Surrogate-model predictions for possibly hypothetical materials (not first-principles results)

ML-r²SCAN run on Ag4Yb2O5 [Pnna] finished: static εr = 14.5
ML-r²SCAN run on Cu2GdGaO4 [P-3m1] finished: static εr = 11.6